Estimated by a model fitted to DFT

Calculations on a missing oxygen atom beside a carbon atom occupying an oxygen site in zircon-type HfSiO4 with estimated HSE06 (remark: shallow levels aren't counted) yield an energy of the +3/+2 transition below the conduction band bottom of 5.12 eV.

With ML-estimated HSE06, we obtain for a complex of germanium in place of one hafnium atom and a missing zirconium atom in Hf0.5Zr0.5O2 in hafnia's polar orthorhombic form, with Hf and Zr in alternate (001) planes (remark: shallow levels aren't counted) a -4/-6 transition level relative to the CBM (downward) of 0.67 eV.

With ML-estimated HSE06, we obtain for the Mg_Al-Sb_Al complex in wurtzite AlN (remark: shallow levels aren't counted) a +1/-1 level below the conduction band minimum of 1.53 eV.

Calculations on interstitial fluorine beside calcium in place of one aluminum atom in corundum (Al2O3) with ML-estimated HSE06 (remark: shallow levels aren't counted) yield a transition level below conduction band (+1/0) of 7.54 eV.